Surrogate-model predictions

P6/mmm HfB2(0001) on R-3c GaF3(01-12) was studied in surrogate r2SCAN+rVV10 (remark: this method failed a lab check: work of separation), where its W_sep equals 2.9 J/m².

Within surrogate r2SCAN+rVV10, AuBr(001) [P42/ncm] on a Sr3BiN(110) [Pm-3m] substrate is found to have a W_sep of 0.9 J/m².

Within surrogate r2SCAN+rVV10, NbN(100) [Fm-3m] on a BaH2(011) [Pnma] substrate (remark: this method failed a lab check: work of separation) is found to have a W_sep of 1.3 J/m².

Within surrogate r2SCAN+rVV10, Ni3C(11-23) [R-3c] on a CdCl2(0001) [R-3m] substrate (remark: this method failed a lab check: work of separation) is found to have a W_sep of 0.4 J/m².

Within surrogate r2SCAN+rVV10, PdCoO2(01-15) [R-3m] on a Mo2B(211) [I4/mcm] substrate is found to have a W_sep of 3.6 J/m².

Within surrogate r2SCAN+rVV10, Li(110) [Im-3m] on a LuMg(100) [Pm-3m] substrate is found to have a W_sep of 1.5 J/m².

I4/mcm V5Si3(110) on Fm-3m LaTe(100) was studied in surrogate r2SCAN+rVV10, where its W_sep equals 1.9 J/m².

Within surrogate r2SCAN+rVV10, NaRhO2(0001) [R-3m] on a SnSe(100) [Pnma] substrate is found to have a W_sep of 0.7 J/m².

Within surrogate r2SCAN+rVV10, Au(111) [Fm-3m] on a BiTi8O7(010) [Cmmm] substrate is found to have a W_sep of 2.2 J/m².

TaN(10-10) [P-6m2] on an YbIn(100) [Pm-3m] substrate was studied in surrogate r2SCAN+rVV10, where its W_sep equals 2.4 J/m².

Within surrogate r2SCAN+rVV10, Au(111) [Fm-3m] on a Nb2C(100) [Pnma] substrate is found to have a W_sep of 3.3 J/m².

Within surrogate r2SCAN+rVV10, Fd-3m LuRh2(110) on P6/mmm MgB2(10-11) is found to have a W_sep of 3.4 J/m².

Within surrogate r2SCAN+rVV10, Mo(110) on Sr-ended SrMoO3(001) (cubic perovskite structure) (remark: this method has passed no lab check, and failed one on pairs that react) is found to have a W_sep of 1.3 J/m².

Within surrogate r2SCAN+rVV10, P4/mmm CoPt(101) on P42/mnm SnO2(110) (remark: this method failed a lab check: work of separation) is found to have a W_sep of 1.1 J/m².

Within surrogate r2SCAN+rVV10, Ti2C(111) [Fd-3m] on a Tb(0001) [P63/mmc] substrate is found to have a W_sep of 3.4 J/m².

SrCl2(111) [Fm-3m] on a CaCO3(0001) [R-3c] substrate was studied in surrogate r2SCAN+rVV10, where its W_sep equals 0.8 J/m².

Within surrogate r2SCAN+rVV10, Fe(110) on Ga2O3(11−20) (corundum structure) (remark: this method failed a lab check: a work of adhesion's change between two substrates) is found to have a W_sep of 2.2 J/m².

Within surrogate r2SCAN+rVV10, MgB2(10-11) [P6/mmm] on a NdCd(111) [Pm-3m] substrate is found to have a W_sep of 2.2 J/m².

Pm-3m HoRh(110) on P63mc Ru7B3(11-20) was studied in surrogate r2SCAN+rVV10, where its W_sep equals 4 J/m².

Within surrogate r2SCAN+rVV10, DyH2(110) [Fm-3m] on a MoTe2(001) [P21/m] substrate is found to have a W_sep of 1 J/m².

HfB12(111) [Fm-3m] on a Ti5Al2C3(0001) [R-3m] substrate was studied in surrogate r2SCAN+rVV10, where its W_sep equals 8.2 J/m².

Within surrogate r2SCAN+rVV10, an Au(001)/YTaO4(−111) (M′-fergusonite structure) stack (remark: this method failed a lab check: a work of adhesion's change between two substrates) is found to have a W_sep of 0.7 J/m².

ZrW2(100) [Fd-3m] on a Rb2S(110) [Fm-3m] substrate was studied in surrogate r2SCAN+rVV10 (remark: this method failed a lab check: work of separation), where its W_sep equals 1.5 J/m².

Within surrogate r2SCAN+rVV10, Nb(110) [Im-3m] on a Nd2S3(101) [Pnma] substrate (remark: this method failed a lab check: work of separation) is found to have a W_sep of 1.8 J/m².

P63/mmc Re(0001) on Fm-3m Na2S(110) was studied in surrogate r2SCAN+rVV10 (remark: this method failed a lab check: work of separation), where its W_sep equals 1.1 J/m².

Within surrogate r2SCAN+rVV10, P6/mmm TaB2(10-11) on P63/mmc Pt2B(10-10) is found to have a W_sep of 3.1 J/m².

Within surrogate r2SCAN+rVV10, an Y(0001)/HfO2(−111) (baddeleyite structure) stack (remark: this method failed a lab check: a work of adhesion's change between two substrates) is found to have a W_sep of 1.9 J/m².

Within surrogate r2SCAN+rVV10, TaAs(001) [I41md] on a Hf3Si2(110) [P4/mbm] substrate is found to have a W_sep of 4.3 J/m².

Within surrogate r2SCAN+rVV10, Fm-3m ErSb(100) on Fm-3m InTe(100) is found to have a W_sep of 1 J/m².

Within surrogate r2SCAN+rVV10, a Mg(0001)/HfO2(110) (polar orthorhombic hafnia structure) stack (remark: this method failed a lab check: a work of adhesion's change between two substrates) is found to have a W_sep of 1.2 J/m².

Within surrogate r2SCAN+rVV10, Pm-3m VIr3(110) on P63/mmc Ta3AlC2(0001) is found to have a W_sep of 6.3 J/m².

Within surrogate r2SCAN+rVV10, Nb4O5(100) [P42/nmc] on a CsHgF3(100) [Pm-3m] substrate (remark: this method failed a lab check: work of separation) is found to have a W_sep of 4.3 J/m².